Sm2Y6Be4N2O13 (space group R-3) | ML-r²SCAN shifted to the HSE06 gap + SOC | Abbe coefficient: 27.4